Predictions of a model fitted to DFT for real and hypothetical materials (not simulated directly).

[ML-r2SCAN] La2BeS4 (C2/c), (100) facet: ionization energy = 5.6 eV
[ML-r2SCAN] CoFe2F8 (I-42m), (310) surface: ionization energy = 7.2 eV
[ML-r2SCAN+U] uranyl molybdate (P-1), (001) facet: ionization energy = 8.6 eV
[ML-r2SCAN] Sn3GeO6 (R-3), (0001) facet: ionization energy = 5.2 eV